Values estimated by a neural network for possibly hypothetical materials (not first-principles results):

ML-r2SCAN predicts that WCo5Pt6 (Immm) has a P(E_F) of -35 %.
ML-r2SCAN+rVV10 gives VS4I (C2/c) a P(E_F) of 43 %.